Estimates for ideal, clean interfaces

Crystal  Functional  Remark  Work of separation [J/m²]
tetragonal Mo2B(101) covered by cubic YB12(110)  surrogate r2SCAN+rVV10  -  4.97
tetragonal ZnF2(100) covered by tetragonal Hf3Si2(100)  surrogate r2SCAN+rVV10  this method failed a lab check: work of separation  1.91
cubic PbS(111) covered by fcc Cu(111)  surrogate r2SCAN+rVV10  this method failed a lab check: work of separation  0.73
orthorhombic LaOS(111) covered by body-centered cubic Ta(100)  surrogate r2SCAN+rVV10  this method failed a lab check: work of separation  2.88